Ba₂Ca₂PSbSe in I4mm, tetragonal | ML-r2SCAN+rVV10 shifted to the HSE06 gap | onset of direct absorption at 10 per μm 2.11 eV
CsMnTmSe3 in Cmcm | ML-r2SCAN+rVV10 shifted to the HSE06 gap | onset of direct absorption at 10 per μm 3.42 eV
DyCl₂F in C2/c, monoclinic | ML-r2SCAN shifted to the HSE06 gap | onset of direct absorption at 10 per μm 6.82 eV
KBaAsO4 in Pnma | ML-r2SCAN shifted to the HSE06 gap | onset of direct absorption at 10 per μm 7.09 eV